These calculated values have been blurred a little, so none is exact

Q: What does approximate HSE06 give for the Ti–vacancy complex (Ti<sub>Hf</sub>–v<sub>Hf</sub>) in m-HfO<sub>2</sub> (remark: some electrons of Ti_Hf–v_Hf(-5) may be the host's own; Ti_Hf–v_Hf(-5) may not be converged; Ti_Hf–v_Hf can rearrange into a lower defect; v_Hf(-4) may not be converged)?
A: The binding energy of the complex (n-type limit, E<sub>F</sub> = E<sub>c</sub>, isolated defects minus complex) is -1.14 eV.

Q: What does approximate HSE06 give for N on C's site next to interstitial H in 3C-SiC (F-43m)?
A: The binding energy of the complex (p-type limit, E<sub>F</sub> = E<sub>v</sub>, isolated defects minus complex) is -0.63 eV.